Predictions of a model fitted to DFT for real and hypothetical materials (not calculations)

With ML-r2SCAN meta-GGA, we obtain for La3ZnSi3 (Imm2) a plasma frequency of 2.28 eV. With ML-r2SCAN meta-GGA, we obtain for a neutral vacant Ni site (VNi) in Ga6Ni4Y (P-6m2, #187) (Ni-rich chemical potentials) a formation energy of 0.88 eV. With ML-HSE06 hybrid DFT, we obtain for Y substituting for Ca (YCa) in Zn3BeCa2P4 (P6_3/m, #176) (remark: further charges may be stable) a transition level above valence band (+1/0) of 1.35 eV. Calculations on a (1 2 0)-oriented NaNpO5C surface (Pmn2_1, #31) (from the bulk band edges) with ML-HSE06 hybrid DFT yield an ionization energy of 6.57 eV.